Estimates, from a fitted model

Columns: ML-estimated electron effective mass [m₀]; ML-estimated bulk modulus [GPa]; ML-estimated thermal conductivity k [W/(m K)]
KSbCd [P63/mmc] is 0.066 24.8 1.9
Rb<sub>2</sub>CuSe<sub>2</sub> is 0.84 21.2 0.78
Si<sub>0.32</sub>Sn<sub>0.68</sub>S<sub>2</sub> is 0.52 23.2 2.2
CaTiZnO4 is 1.37 122 2.1
Cu<sub>1.8</sub>Se<sub>0.6</sub>I<sub>0.4</sub> is 0.224 59 1.0
Sr2Zn3Te5 is 0.254 37.3 1.0
BiSeCl is 0.382 30.0 1.0
Ba<sub>0.57</sub>Hg<sub>0.43</sub>S [#216] is 0.373 42.0 0.59
ZrY<sub>2</sub>S<sub>5</sub> is 0.77 86 1.8
HfS<sub>1.47</sub>Se<sub>0.53</sub> [#164] is 0.57 38.0 5.9
ZnGa<sub>6</sub>Hg<sub>3</sub>S<sub>13</sub> is 0.209 50.1 1.5
BeAs2 is 0.464 71 22
Tl0.88Ge0.12S is 0.342 23.8 0.37
Al<sub>10</sub>Ag<sub>2</sub>GeTe<sub>17</sub> is 0.58 32.1 1.5
CaC(BO3)2 [R-3] is 2.00 93 5.9